These calculated values have been blurred a little, so none is exact

With approximate HSE06, we obtain for Zn occupying one Sn site paired with one Ta atom in place of a host Sn atom at nearest-neighbour distance in rutile SnO2 (P42/mnm) an energy of the 0/-1 transition above the valence band top of 0.42 eV.

Calculations on a complex of N replacing a Si atom and substitutional Zn on the Si sublattice in silicon with approximate HSE06 (remark: at or just beyond a band edge in HSE06) yield a transition level above valence band (+1/0) of -0.59 eV.

Calculations on nitrogen in place of one oxygen atom beside lithium replacing a gallium atom in β-Ga2O3 with approximate HSE06 yield a -2/-3 level, VBM-referenced of 3.67 eV.

Calculations on the B_Si-C_O pair in α-quartz SiO2 with approximate HSE06 (remark: B_Si–C_O(+3) may not be converged; the host may rearrange around B_Si–C_O(+3)) yield a +3/+1 level, VBM-referenced of 1.36 eV.